Estimated by a model fitted to DFT

We ran ML-predicted r2SCAN+rVV10 on the tetragonal Mo3B2 (100)/rhombohedral Y2C (0001) interface and found that its separation work is 3.27 J/m^2. When the monoclinic CuAl (11-2)/hexagonal PtSn (10-11) interface is calculated with ML-predicted r2SCAN+rVV10, the separation work is 3.12 J/m^2. We ran ML-predicted r2SCAN+rVV10 on the cubic Cu (100)/orthorhombic Ba5Sb4 (100) interface (remark: this method failed a lab check: work of separation) and found that its separation work is 1.65 J/m^2. When the cubic TiRu (111)/trigonal Ti3O (0001) interface is calculated with ML-predicted r2SCAN+rVV10, the separation work is 5.02 J/m^2. We ran ML-predicted r2SCAN+rVV10 on the tetragonal MnAl (001)/tetragonal In (101) interface and found that its separation work is 2.27 J/m^2. When TiAl(101) on TiN(001) (rock salt structure) is calculated with ML-predicted r2SCAN+rVV10 (remark: this method has passed no lab check, and failed one on pairs that react), the ideal work of separation (W_sep) is 2.05 J/m^2. We ran ML-predicted r2SCAN+rVV10 on Im-3m Fe(110) on P63/mmc Ti2AlN(0001) and found that its separation work is 5.12 J/m^2. We ran ML-predicted r2SCAN+rVV10 on the hexagonal Ti2GaN (0001)/cubic YAg (110) interface and found that its separation work is 3.03 J/m^2. When the orthorhombic W2C (101)/trigonal MgAl2C2 (0001) interface is calculated with ML-predicted r2SCAN+rVV10 (remark: this method failed a lab check: work of separation), the separation work is 2.88 J/m^2. We ran ML-predicted r2SCAN+rVV10 on the cubic Cu (100)/cubic FeNi3 (111) interface and found that its separation work is 3.72 J/m^2. When P4/nmm PbClF(001) on P42/mnm ZnSb2O6(100) is calculated with ML-predicted r2SCAN+rVV10, the separation work is 0.38 J/m^2. When F-43m InSb(100) on P-3m1 SrMg2Bi2(10-11) is calculated with ML-predicted r2SCAN+rVV10, the separation work is 0.6 J/m^2. We ran ML-predicted r2SCAN+rVV10 on Fm-3m HfC(100) on Im-3m V(100) and found that its separation work is 3.51 J/m^2. We ran ML-predicted r2SCAN+rVV10 on the trigonal Ti3O (0001)/tetragonal Sn (101) interface and found that its separation work is 3.02 J/m^2. When the cubic V (100)/tetragonal Nd2O2Te (103) interface is calculated with ML-predicted r2SCAN+rVV10 (remark: this method failed a lab check: work of separation), the separation work is 1.83 J/m^2. When Zn(0001) on Y2Si2O7(111) (thortveitite structure) is calculated with ML-predicted r2SCAN+rVV10 (remark: this method failed a lab check: a work of adhesion's change between two substrates), the ideal work of separation (W_sep) is 0.6 J/m^2. When the orthorhombic Sr2Si (001)/TiO2 (112) [I41/amd] interface is calculated with ML-predicted r2SCAN+rVV10, the separation work is 0.99 J/m^2. We ran ML-predicted r2SCAN+rVV10 on the cubic Co2MnGe (110)/cubic Mg2Si (110) interface (remark: this method failed a lab check: work of separation) and found that its separation work is 2.4 J/m^2. When Fm-3m ZrC(100) on C2/m TaSb2(10-1) is calculated with ML-predicted r2SCAN+rVV10, the separation work is 1.24 J/m^2. When the cubic GeTe (100)/orthorhombic InOF (101) interface is calculated with ML-predicted r2SCAN+rVV10, the separation work is 0.55 J/m^2. When the trigonal Nd2O2S (0001)/cubic LaAlO3 (110) interface is calculated with ML-predicted r2SCAN+rVV10, the separation work is 1.46 J/m^2. We ran ML-predicted r2SCAN+rVV10 on the orthorhombic KCuO2 (010)/trigonal Pr2O2S (0001) interface and found that its separation work is 0.6 J/m^2. When I4/mmm Ba2HfS4(001) on I-42d SiO2(100) is calculated with ML-predicted r2SCAN+rVV10, the separation work is 1.66 J/m^2. When the hexagonal YGa2 (11-20)/rhombohedral PdCoO2 (01-12) interface is calculated with ML-predicted r2SCAN+rVV10, the separation work is 2.53 J/m^2. We ran ML-predicted r2SCAN+rVV10 on the orthorhombic Pd3S (110)/trigonal Ni2In3 (01-11) interface and found that its separation work is 2.83 J/m^2. When P63/mmc Mg(10-10) on Fm-3m Ni(100) is calculated with ML-predicted r2SCAN+rVV10, the separation work is 3.19 J/m^2. When the hexagonal Hf (10-11)/orthorhombic CuTe (001) interface is calculated with ML-predicted r2SCAN+rVV10, the separation work is 2.07 J/m^2. When P4/mmm TiAl(001) on I4/mcm Ta2Ni(211) is calculated with ML-predicted r2SCAN+rVV10, the separation work is 4.88 J/m^2. We ran ML-predicted r2SCAN+rVV10 on the tetragonal Y2BiO2 (101)/trigonal Ta2N (10-10) interface and found that its separation work is 2.51 J/m^2. When the cubic LuIr2 (110)/cubic CoSi (100) interface is calculated with ML-predicted r2SCAN+rVV10, the separation work is 4.35 J/m^2. When TiN(001) on TaB(101) (CrB structure) is calculated with ML-predicted r2SCAN+rVV10 (remark: this method has passed no lab check, and failed one on pairs that react), the ideal work of separation (W_sep) is 2.11 J/m^2. We ran ML-predicted r2SCAN+rVV10 on the TaN (10-10) [P-6m2]/orthorhombic YAlO3 (100) interface (remark: this method failed a lab check: work of separation) and found that its separation work is 1.39 J/m^2.